ML-r2SCAN gives Hf2FeCo5B2 (space group No. 127) an E_coh (SOC) of 5.70 eV per atom. ML-r2SCAN gives Sr10Mg2Ga3Sn20 (space group I4/mmm) an ε″ (interband, 1.5 eV) of 25.0. ML-r²SCAN+U predicts that NaCu2C2 (space group No. 12) has a maximum atomic magnetic moment μ_max of 0.244 μ_B. ML-r²SCAN with spin–orbit coupling gives STe (space group Pnma) a spin splitting ΔCB of 0.0 meV. ML-r2SCAN predicts that Mn5V8Bi3O19 (space group No. 173) has an elastic modulus (E) of 116 GPa. ML-r2SCAN predicts that NbRh3 (space group No. 221) has a bulk modulus of 276 GPa. ML-r²SCAN shifted to the HSE06 gap gives BaRhMgF7 (space group No. 14) a direct-transition absorption coefficient α(589 nm) of 0.0 per μm. ML-r2SCAN predicts that Hf5C2N2 (space group No. 2) has a net magnetic moment μ of 0.000 Bohr magnetons per atom.